Estimates, from a fitted model

Each compound, then its ML-estimated incompressibility [GPa]
FeAsRh | 155
SiHNO | 53
Zr2AlF | 120
LiYS2 | 50.0
NbO1.6S0.4F (Pm-3m) | 47.6
BaMoSeO6 | 47.6
EuPd2Sn0.5Ge1.5 | 92
K3ScF6 | 35.7